- Co$_{2}$Y$_{3}$Ca$_{3}$ (space group Pnma, No. 62): ML-r2SCAN longitudinal wave velocity 3.91 km/s
- Zr3N2 (space group P-3m1): ML-r2SCAN longitudinal wave velocity 6.84 km/s
- Pd$_{3}$ScBi$_{3}$O$_{12}$ (space group Pc, No. 7): ML-r2SCAN longitudinal wave velocity 5.18 km/s
- Mo$_{3}$La$_{2}$O$_{12}$ (space group C2/c, No. 15): ML-r2SCAN+U longitudinal wave velocity 4.46 km/s